Q: What does ML-r²SCAN give for tetragonal intermetallic PtAuGa4 (P4/mmm, No. 123)?
A: The bulk modulus is 110 GPa.

Task: estimate the ML-RPBE result for rhombohedral hafnium titanium nitride HfTiN2(0001) surface (R-3m, No. 166).
Answer: RPBE Ead(CO) -1.75 eV

Q: What does ML-r²SCAN give for monoclinic barium strontium calcium silicide BaSr2CaSi2 (P21/m, No. 11)?
A: The predicted band gap Eg is 0.43 eV.

Task: estimate the ML-r²SCAN+D3 result for amorphous As43S57 (at.%) (remark: a learned potential made the glass).
Answer: ΔEf -0.05 eV atom⁻¹

Task: estimate the ML-r²SCAN+rVV10 result for CaHo4S7 (P622).
Answer: conduction-band effective mass 0.66 m₀

Q: What does ML-r²SCAN give for amorphous Si0.62Zr0.19Al0.13Mg0.06O1.184N0.461 (remark: a learned potential made the glass)?
A: The static relative permittivity is 8.9.

Task: estimate the ML-r²SCAN result for tetragonal intermetallic Cr2PdPt5 (P4/mbm, No. 127).
Answer: rigidity modulus 92 GPa

Q: What does ML-r²SCAN give for Ag2ZnRuO4 (P-3) (remark: without LO-TO splitting)?
A: The highest optical phonon frequency at Γ is 644 cm^-1.

Task: estimate the ML-r²SCAN result for monoclinic hafnium indium selenide HfInSe (P21/c, No. 14).
Answer: Drude plasma energy ħΩ_p 3.17 eV

Q: What does ML-r²SCAN and r²SCAN+rVV10 give for monoclinic In3SbS6 (P21/m, No. 11)?
A: The static k value is 35.6.

Task: estimate the ML-r²SCAN+rVV10 result for Mg12Zn4Se15S (R3m).
Answer: rigidity modulus 19.3 GPa

Task: estimate the ML-r²SCAN result for amorphous In33Si35Se32 (at.%) (remark: a learned potential made the glass).
Answer: static relative permittivity 20.3

Q: What does ML-r²SCAN give for rhombohedral neodymium uranium oxide Nd6UO12 (R3, No. 146) (remark: 4f levels left out)?
A: The predicted band gap Eg is 2.29 eV.

Task: estimate the ML-r²SCAN+rVV10 result for a Ca(111) coating on O-terminated PdCoO2(0001) (remark: this method failed a lab check).
Answer: ideal work of separation 4.29 J/m^2

Q: What does ML-HSE06+SOC give for the junction between InAs and HgMgSe (31.25% Hg) on a (110) InP substrate (remark: this method failed a lab check)?
A: The CBO (Hg0.3125Mg0.6875Se relative to InAs) is 0.37 eV.

Task: estimate the ML-r²SCAN with hybrid band edges result for an a-B0.6Tm0.4O1.5/GaN stack (remark: a learned potential made the glass; this method failed a lab check; 4f levels left out).
Answer: ΔEc (B0.6Tm0.4O1.5 relative to GaN) 3.15 eV

Task: estimate the ML-r²SCAN result for molybdenum containing dissolved cadmium at 400 kelvin.
Answer: ΔG_seg at grain boundaries -1.04 eV

Task: estimate the ML-r²SCAN with HSE06 band edges result for Zr on the Y site (Zr_Y) in monoclinic Y2O3 (yttrium sesquioxide) (C2/m, No. 12) (remark: further charges may be stable).
Answer: acceptor level (0/-1) above Ev 5.22 eV

Task: estimate the ML-r²SCAN+rVV10 with HSE06 band edges result for cubic HfN(100) on a SiO2(001) [I-42d] substrate (remark: this method failed a lab check).
Answer: barrier height ΦBn 2.69 eV

Q: What does ML-r²SCAN give for tetragonal calcium manganese sulfide CaMn2S2(103) surface (I4/mmm, No. 139)?
A: The ionisation energy is 3.78 eV.

Q: What does ML-r²SCAN+rVV10 give for Fr2Au2P2Se6 (C2/m)?
A: The rigidity modulus is 7.2 GPa.

Task: estimate the ML-r²SCAN result for triclinic V3BAl (P-1, No. 2).
Answer: predicted band gap Eg 0.00 eV

Task: estimate the ML-r²SCAN result for amorphous Sb12Te10Se78 (at.%) (remark: a learned potential made the glass).
Answer: static relative permittivity 16.0

Q: What does ML-HSE give for Ti on the Al site (Ti_Al) in orthorhombic indium gallium aluminum arsenide InGaAlAs3 (Imm2, No. 44) (remark: further charges may be stable)?
A: The acceptor level (0/-1) above Ev is 1.24 eV.